formula, symmetry, case, functional, remark, ΔM_tot per vacancy [Bohr magnetons]
Tm5Pt2Ir2, No. 63, neutral Pt vacancy, ML-r²SCAN, 4f moments left out, 0.00
CdRu2O6, P-4, neutral O vacancy, ML-r²SCAN, -, 0.05
AlMo3O6, No. 189, neutral O vacancy, ML-r²SCAN, -, 0.00
Zn3Ga2S6, No. 146, neutral S vacancy, ML-r²SCAN, -, 0.00
Au2Pd4MnGe5, Pmn21, neutral Au vacancy, ML-r²SCAN, -, 0.01
GaFeCo3C3, No. 160, neutral Fe vacancy, ML-r²SCAN, -, 1.14
Ba2ScMoO6, P42/mnm, neutral O vacancy, ML-r²SCAN, -, 1.84
Mg2Au6Ga3, No. 167, neutral Ga vacancy, ML-r²SCAN, -, 0.00
Bi3TeS2, No. 164, neutral Bi vacancy, ML-r2SCAN+rVV10, -, 0.00
NiWO4, P2/c, neutral O vacancy, ML-r2SCAN+U, -, 0.00
Hf3SnO, No. 63, neutral O vacancy, ML-r²SCAN, -, 0.00
BaCu2Se2, I4/mmm, neutral Ba vacancy, ML-LDA, -, 0.00
Ba3Sn2O9, No. 166, neutral O vacancy, ML-r²SCAN, -, -0.05
Gd5Pd2O12, C2/m, neutral O vacancy, ML-r²SCAN, -, -0.04
K2IrO3, No. 12, neutral O vacancy, ML-r²SCAN, -, 0.02
LiAuGa2, No. 225, neutral Li vacancy, ML-r²SCAN, -, 0.00